Surrogate-model predictions for materials that may not exist:

Pm-3m LiTl(110) on R-3m MgAl2Se4(0001) / ML-r2SCAN+rVV10 with HSE06 band edges (remark: this method failed a lab check) / n-type Schottky barrier: 0.1 eV
ScGe2(010)/Ba3As14(010) Schottky contact / ML-r2SCAN+rVV10 with HSE06 band edges (remark: this method failed a lab check) / n-type Schottky barrier: 0.8 eV
Cu(100)/Ca4As2O(001) Schottky contact / ML-r2SCAN+rVV10 with HSE06 band edges (remark: this method failed a lab check) / n-type Schottky barrier: 0.4 eV
Cu(100)/BaNiO3(11-20) Schottky contact / ML-r2SCAN+rVV10 with HSE06 band edges (remark: this method failed a lab check) / n-type Schottky barrier: 0.5 eV
PtCoO2(01-12)/InGaP2(100) [zincblende (110)] Schottky contact / ML-r2SCAN+rVV10 with HSE06 band edges (remark: this method failed a lab check) / n-type Schottky barrier: 0.8 eV
R-3m Ti5Al2C3(0001) on P-3m1 La2O2S(0001) / ML-r2SCAN+rVV10 with HSE06 band edges (remark: this method failed a lab check) / n-type Schottky barrier: 0.5 eV
Pmmn CuTe(001) on P63/mmc SrCuAs(10-10) / ML-r2SCAN+rVV10 with HSE06 band edges (remark: this method failed a lab check) / n-type Schottky barrier: 0.8 eV
Mo(110)/K3Sb(0001) Schottky contact / ML-r2SCAN+rVV10 with HSE06 band edges (remark: this method failed a lab check) / n-type Schottky barrier: 0.0 eV